Crystal; Space group; System; Method; Result
RbGaSi7P2; P21/m; temperature: 300; ML-r2SCAN; mean lattice thermal conductivity with one isotope of each element at 300 K by the Boltzmann equation in r2SCAN 9.5 W/(m K)
zircon-type praseodymium orthovanadate; -; -; ML-r2SCAN; mean lattice thermal conductivity with one isotope of each element at 300 K by the Boltzmann equation in r2SCAN 8.9 W/(m K)
orthorhombic barium carbonate; Pnma; at 300 kelvin; ML-r2SCAN; isotopically pure lattice thermal conductivity 2.57 W/(m K)
orthorhombic ordered CdTe₀.₅S₀.₅; Pmc2₁; temperature: 300; ML-r2SCAN; mean lattice thermal conductivity with one isotope of each element at 300 K by the Boltzmann equation in r2SCAN 4.0 W/(m K)
Pb2Se5; P1; temperature: 300; ML-r2SCAN; mean lattice thermal conductivity with one isotope of each element at 300 K by the Boltzmann equation in r2SCAN 0.44 W/(m K)
triclinic CaAlCrO₄; P1̄; at 300 kelvin; ML-r2SCAN; isotopically pure lattice thermal conductivity 13.2 W/(m K)
orthorhombic AgAsS; Pnma; at 300 kelvin; ML-r2SCAN; isotopically pure lattice thermal conductivity 1.02 W/(m K)
orthorhombic Ba₂Nb₃AlFeO₁₃; Cmm2; at 300 kelvin; ML-r2SCAN+U; isotopically pure lattice thermal conductivity 2.48 W/(m K)
trigonal Sr₂MgH₆; P3̄m1; at 300 kelvin; ML-r2SCAN; isotopically pure lattice thermal conductivity 6.0 W/(m K)
Cu4HfTe4; I-42m; -; ML-r2SCAN+rVV10; mean lattice thermal conductivity with one isotope of each element at 300 K by the Boltzmann equation in r2SCAN 3.3 W/(m K)
Ag2Ti3Cl8; C2/m; at 300 K; ML-r2SCAN+U; isotopically pure lattice thermal conductivity 0.96 W/(m K)
ZnMnAl4O8; Cm; at 300 K; ML-r2SCAN+U; isotopically pure lattice thermal conductivity 17.6 W/(m K)